Machine-learning estimates, not calculations

P63/mmc Dy(0001) on P63/mmc VP(10-10); surrogate r2SCAN+rVV10; work of separation: 3.21 J/m²
Ccce AuSn4(110) on Fd-3m SrPd2(111); surrogate r2SCAN+rVV10; work of separation: 2.12 J/m²
C(110) (Fd3̄m)/AgAlTe₂(110) (I4̄2d) stack; surrogate r2SCAN+rVV10; work of separation: 1.6 J/m²
Sr₄As₂O(001) (I4/mmm)/Ar(111) (Fm3̄m) stack; surrogate r2SCAN+rVV10; work of separation: 0.11 J/m²
Pm-3n W(100) on Ibam V6Si5(010); surrogate r2SCAN+rVV10; work of separation: 5.38 J/m²
Os(0001) on TiSi(210) (FeB structure); surrogate r2SCAN+rVV10 (remark: this method has passed no lab check, and failed one on pairs that react); work of separation: 4.57 J/m²
P6/mmm AlB2(10-11) on P-6m2 NbN(10-12); surrogate r2SCAN+rVV10; work of separation: 3.49 J/m²
Zn(0001) (P6₃/mmc)/CdTe(110) (F4̄3m) stack; surrogate r2SCAN+rVV10 (remark: this method failed a lab check: work of separation); work of separation: 0.44 J/m²
P-3m1 BaMg2As2(10-11) on Cmc21 Y3GaO6(110); surrogate r2SCAN+rVV10; work of separation: 1 J/m²
YMg(100) (Pm3̄m)/ZnAl₂Te₄(100) (I4̄) stack; surrogate r2SCAN+rVV10 (remark: this method failed a lab check: work of separation); work of separation: 1.82 J/m²
Cu₃TaS₄(110) (P4̄3m)/La₂Hf₂O₇(110) (Fd3̄m) stack; surrogate r2SCAN+rVV10; work of separation: 0.75 J/m²
Pnma TiSi(001) on P63mc CdS(11-20); surrogate r2SCAN+rVV10 (remark: this method failed a lab check: work of separation); work of separation: 1.16 J/m²
Nb(100) (Im3̄m)/ZnAl₂S₄(100) (Fd3̄m) stack; surrogate r2SCAN+rVV10 (remark: this method failed a lab check: work of separation); work of separation: 2.86 J/m²
NbN(100) (Fm3̄m)/WB₂(0001) (P6₃/mmc) stack; surrogate r2SCAN+rVV10; work of separation: 3.47 J/m²
TmIn₃(100) (Pm3̄m)/MgTe₂(100) (Pa3̄) stack; surrogate r2SCAN+rVV10 (remark: this method failed a lab check: work of separation); work of separation: 1.41 J/m²
Bi(011̄5) (R3̄m)/Pt₃Ge₂(100) (Pnma) stack; surrogate r2SCAN+rVV10; work of separation: 1.77 J/m²
TiTe₂(0001) (P3̄m1)/SrSb₂O₆(101̄1) (P3̄1m) stack; surrogate r2SCAN+rVV10 (remark: this method failed a lab check: work of separation); work of separation: 0.25 J/m²
YCo₅(0001) (P6/mmm)/NaNO₃(0001) (R3̄c) stack; surrogate r2SCAN+rVV10 (remark: this method failed a lab check: work of separation); work of separation: 1.87 J/m²
Ru(0001) (P6₃/mmc)/SrF₂(111) (Fm3̄m) stack; surrogate r2SCAN+rVV10 (remark: this method failed a lab check: work of separation); work of separation: 0.58 J/m²
C2/m CuAl(001) on P42/ncm AuBr(001); surrogate r2SCAN+rVV10 (remark: this method failed a lab check: work of separation); work of separation: 0.68 J/m²
NdMg₂(100) (Fd3̄m)/KGa₃(112) (I4̄m2) stack; surrogate r2SCAN+rVV10 (remark: this method failed a lab check: work of separation); work of separation: 1.87 J/m²
I4/mmm In(110) on I4/mmm OsAl2(110); surrogate r2SCAN+rVV10 (remark: this method failed a lab check: work of separation); work of separation: 2.08 J/m²
R-3m Sb(0001) on R-3m RbHoO2(10-14); surrogate r2SCAN+rVV10 (remark: this method failed a lab check: work of separation); work of separation: 0.34 J/m²
Tc(101̄1) (P6₃/mmc)/Cr₃C(011) (Pnma) stack; surrogate r2SCAN+rVV10; work of separation: 5.59 J/m²
Ba₂ZnAs₂(010) (Ibam)/CrSi₂(101̄0) (P6₂22) stack; surrogate r2SCAN+rVV10; work of separation: 1.3 J/m²
AgCd₂GaS₄(010) (Pmn2₁)/PrNbO₄(221̄) (C2/c) stack; surrogate r2SCAN+rVV10; work of separation: 0.92 J/m²
MoTe₂(001) (P2₁/m)/Ba₂ZnN₂(101) (I4/mmm) stack; surrogate r2SCAN+rVV10 (remark: this method failed a lab check: work of separation); work of separation: 0.5 J/m²
Ni₃Sn₄(001) (C2/m)/SrP(101̄0) (P6̄2m) stack; surrogate r2SCAN+rVV10 (remark: this method failed a lab check: work of separation); work of separation: 1.41 J/m²
MoN(112̄0) (P6₃mc)/HfH₂(101) (I4/mmm) stack; surrogate r2SCAN+rVV10; work of separation: 3.47 J/m²
GaSe(0001) (P6̄m2)/CaAgAs(101̄0) (P6̄2m) stack; surrogate r2SCAN+rVV10; work of separation: 0.44 J/m²
Pd(111) (Fm3̄m)/ScAl₃(100) (Pm3̄m) stack; surrogate r2SCAN+rVV10; work of separation: 4.73 J/m²
TaIr₃(100) (Pm3̄m)/WB(112) (I4₁/amd) stack; surrogate r2SCAN+rVV10; work of separation: 5.34 J/m²